Surrogate-model predictions (not calculations).

Within ML-r2SCAN+rVV10, monolayer α-In2Se3 (octahedral In down) on Ta2Se is found to have a rigid work of separation of 0.41 J/m2.